## selenium in nickel at 400 K
ML-r2SCAN meta-GGA results
grain boundary segregation free energy: -0.95 eV

## lithium in aluminum at 550 K
ML-r2SCAN meta-GGA results
grain boundary segregation free energy: -0.22 eV

## niobium in gold at 450 K
ML-r2SCAN meta-GGA results
grain boundary segregation free energy: -0.21 eV

## Hg in Pd at 650 K
ML-r2SCAN meta-GGA results
grain boundary segregation free energy: -0.23 eV

## potassium in silver at 650 K
ML-r2SCAN meta-GGA results
grain boundary segregation free energy: -0.81 eV

## tellurium in titanium at 600 K
ML-r2SCAN meta-GGA results
grain boundary segregation free energy: -0.45 eV

## arsenic in nickel at 500 K
ML-r2SCAN meta-GGA results
grain boundary segregation free energy: -0.65 eV

## La impurity in HCP Co at T = 450 K
ML-r2SCAN meta-GGA results
grain boundary segregation free energy: -1.81 eV

## calcium in nickel at 450 K
ML-r2SCAN meta-GGA results
grain boundary segregation free energy: -1.64 eV

## Ni in Rh at 600 K
ML-r2SCAN meta-GGA results
grain boundary segregation free energy: -0.20 eV

## Au in Al at 450 K
ML-r2SCAN meta-GGA results
grain boundary segregation free energy: -0.46 eV

## yttrium in cobalt at 550 K
ML-r2SCAN meta-GGA results
grain boundary segregation free energy: -1.52 eV

## palladium in aluminum at 400 K
ML-r2SCAN meta-GGA results
grain boundary segregation free energy: -0.40 eV

## zirconium in nickel at 700 K
ML-r2SCAN meta-GGA results
grain boundary segregation free energy: -1.13 eV

## selenium in silver at 600 K
ML-r2SCAN meta-GGA results
grain boundary segregation free energy: -0.32 eV

## N in Pt at 700 K
ML-r2SCAN meta-GGA results
grain boundary segregation free energy: -0.35 eV

## oxygen in aluminum at 400 K
ML-r2SCAN meta-GGA results
grain boundary segregation free energy: -0.37 eV

## K in Ir at 600 K
ML-r2SCAN meta-GGA results
grain boundary segregation free energy: -2.12 eV

## rhenium in platinum at 700 K
ML-r2SCAN meta-GGA results
grain boundary segregation free energy: 0.00 eV

## bismuth in copper at 400 K
ML-r2SCAN meta-GGA results
grain boundary segregation free energy: -1.05 eV

## V in Al at 600 K
ML-r2SCAN meta-GGA results
grain boundary segregation free energy: -0.22 eV

## palladium in rhodium at 800 K
ML-r2SCAN meta-GGA results
grain boundary segregation free energy: -0.24 eV

## iodine in platinum at 600 K
ML-r2SCAN meta-GGA results
grain boundary segregation free energy: -1.03 eV

## potassium in iridium at 500 K
ML-r2SCAN meta-GGA results
grain boundary segregation free energy: -2.13 eV